Estimates for ideal, clean interfaces

{"formula": "TaN (10-11) [P-6m2] grown on monoclinic TaON (111)", "xc": "ML-estimated r2SCAN+rVV10", "remark": "this method failed a lab check: work of separation", "work of separation [J/m2]": 3.5}
{"formula": "Fm-3m ZrN(100) on Pnma PdGe(101)", "xc": "ML-estimated r2SCAN+rVV10", "work of separation [J/m2]": 2}
{"formula": "cubic YPt3 (110) grown on hexagonal Be (0001)", "xc": "ML-estimated r2SCAN+rVV10", "work of separation [J/m2]": 4.4}
{"formula": "hexagonal WN (0001) grown on cubic InP (111)B", "xc": "ML-estimated r2SCAN+rVV10", "remark": "this method failed a lab check: work of separation", "work of separation [J/m2]": 3.8}
{"formula": "Re (0001) bonded to Pd-ended PdCoO2 (0001)", "xc": "ML-estimated r2SCAN+rVV10", "remark": "this method has passed no lab check, and failed one on pairs that react", "work of separation [J/m2]": 5.6}
{"formula": "Pm-3m ZrRu(100) on P212121 BaSiO3(001)", "xc": "ML-estimated r2SCAN+rVV10", "remark": "this method failed a lab check: work of separation", "work of separation [J/m2]": 1.2}
{"formula": "P4/mbm Mo3B2(100) on F-43m GaSb(110)", "xc": "ML-estimated r2SCAN+rVV10", "remark": "this method failed a lab check: work of separation", "work of separation [J/m2]": 2.6}
{"formula": "P-3m1 CaMg2N2(10-11) on C2/c SrSiO3(10-1)", "xc": "ML-estimated r2SCAN+rVV10", "work of separation [J/m2]": 0.7}
{"formula": "cubic BaSe (100) grown on cubic Rb2TeCl6 (100)", "xc": "ML-estimated r2SCAN+rVV10", "work of separation [J/m2]": 0.2}
{"formula": "Pm-3n Mo3Ge(111) on P-3m1 CaCd2As2(0001)", "xc": "ML-estimated r2SCAN+rVV10", "remark": "this method failed a lab check: work of separation", "work of separation [J/m2]": 2.1}
{"formula": "P-6m2 ZrTe(11-20) on Im-3m W(110)", "xc": "ML-estimated r2SCAN+rVV10", "work of separation [J/m2]": 2.6}
{"formula": "Fm-3m Al(111) on P-3m1 Nd2O3(0001)", "xc": "ML-estimated r2SCAN+rVV10", "remark": "this method failed a lab check: work of separation", "work of separation [J/m2]": 1}
{"formula": "P4/mmm TiAl(001) on P6422 TaSi2(10-10)", "xc": "ML-estimated r2SCAN+rVV10", "work of separation [J/m2]": 4.4}
{"formula": "Pbcn BiVO4(010) on P-3m1 HfSe2(0001)", "xc": "ML-estimated r2SCAN+rVV10", "work of separation [J/m2]": 0.2}
{"formula": "cubic AlAs (100) grown on cubic CsPbBr3 (100)", "xc": "ML-estimated r2SCAN+rVV10", "work of separation [J/m2]": 1}
{"formula": "Be (0001) bonded to WC-ended W2C (110)", "xc": "ML-estimated r2SCAN+rVV10", "remark": "this method has passed no lab check, and failed one on pairs that react", "work of separation [J/m2]": 3.8}